The numbers that follow are not calculations or measurements: all are machine-learned estimates of what the specified method would give. Some random noise has been added.

Within the surrogate r2SCAN approximation, the work of separation (relaxed, with the impurity staying on whichever surface gives the lower energy) for an overlayer of Rh(001) on polar orthorhombic hafnia-type HfO2(100) with 4.0 atoms of O per square nanometre at the buried interface (remark: not checked against measurements) takes the value about 1.7 J/m2.
Result for a film of Cu(111) on Ta-ended Ta2N(0001) (ε-Fe2N structure) with 11.0 atoms of O per square nanometre at the interface (remark: this method has passed no lab check, and failed one on pairs that react), surrogate r2SCAN+rVV10 level, relaxed adhesion energy (work per area to split the interface, minimized over which surface keeps the impurity): 1.0 J/m2.
For an interface holding N at 8.3 atoms per nm² between Pd(111) and Y2SiO5(001) (X2 oxyorthosilicate structure) (remark: this method failed a lab check: a work of adhesion's change between two substrates), we find the surrogate r2SCAN+rVV10 relaxed work of adhesion to be 0.3 J/m2.
The entry for bixbyite-type In2O3(110) coated with Au(001), with H impurities at 1.2e15 cm⁻² at the boundary (remark: not checked against measurements) records the surrogate r2SCAN work of separation (relaxed separated slabs minus the joined interface, per unit area, with the impurity on its preferred side) as about 0.1 J/m2.
This section concerns W2C(101) (ζ-Fe2N structure) coated with Au(001), with 1.1e15 atoms/cm² of Al at the boundary (remark: not checked against measurements), whose relaxed work of adhesion in surrogate r2SCAN is 2.7 J/m2.
For MgF2(110) (rutile structure) coated with In(101), with 6.1 atoms/nm² of C at the boundary (remark: this method failed a lab check: a work of adhesion's change between two substrates), the surrogate r2SCAN+rVV10 relaxed separation work (lower of the values for leaving the impurity on the film or on the substrate) is about 0.70 J/m².
